Surrogate-model predictions

ML-HSE06 run on bixbyite In2O3, Nb on the In site beside Na in place of one In atom finished: complex binding energy, Na_In(-2) + Nb_In(+2) → Na_In–Nb_In(0) = 1.87 eV
ML-HSE06 run on hexagonal GeO2, complex of hafnium substituting for germanium and an extra, interstitial copper atom finished: binding energy at E_F = the conduction band's bottom = 0.62 eV
estimated HSE06 run on wurtzite AlN in P63mc, extra, interstitial H atom paired with a Li interstitial finished: pair binding energy (H_i(-1) + Li_i(+1) → H_i–Li_i(0)) = 0.98 eV
estimated HSE06 run on Hf0.5Zr0.5O2 in hafnia's polar orthorhombic form, with Hf and Zr in alternate (001) planes, Sr on Hf's site next to interstitial F finished: binding energy (positive if they attract) (Sr_Hf(+1) + F_i(0) → Sr_Hf–F_i(+1)) = 1.41 eV
ML-estimated HSE06 run on β-Si3N4 in P63/m, nearest-neighbor pair of O on the N site and Al replacing a Si atom finished: complex binding energy, Al_Si(-1) + O_N(-1) → Al_Si–O_N(-2) = -0.38 eV
estimated HSE06 run on α-GaN, extra N atom between lattice sites next to the Be-on-Ga substitution finished: energy lowering upon pairing, Be_Ga(-1) + N_i(+1) → Be_Ga–N_i(0) = 1.59 eV
ML-estimated HSE06 run on zinc-blende GaP, O on the P site next to a Cl interstitial finished: binding energy of the 0 complex = 1.91 eV
ML-HSE06 run on diamond cubic Si, Cl_i-Na_i complex finished: binding energy for Cl_i(0) + Na_i(+1) → Cl_i–Na_i(+1) = 0.31 eV
surrogate HSE06 run on rock-salt MgO, Se_O substitutional defect immediately neighbouring substitutional B on the Mg site finished: binding energy when E_F lies at the conduction band's bottom = 1.76 eV
surrogate HSE06 run on α-quartz SiO2, complex of the S_O substitutional defect and a single Be interstitial at nearest-neighbour separation finished: neutral binding energy = 0.35 eV
estimated HSE06 run on sphalerite-type CdTe, complex of substitutional Al on the Cd sublattice and Y on the Cd site finished: binding energy (positive if they attract) (Fermi level at the conduction band's bottom) = -0.22 eV
ML-HSE06 run on fluorite CaF2, O_F-Co_i pair finished: binding energy (positive if they attract) (O_F(0) + Co_i(+1) → O_F–Co_i(+1)) = 1.56 eV